formula, symmetry, system, functional, remark, midgap formation energy [eV]
Zr3TiO8, P-1, "point defect Ti_i, Δμ at the growth limit of lowest defect ΔH_f", ML-r2SCAN with HSE06 band edges, further charges may be stable, -1.10
monoclinic cobalt diarsenide, -, "point defect Sn_As, Δμ at the growth limit of lowest defect ΔH_f", ML-r2SCAN with HSE06 band edges, further charges may be stable, 0.75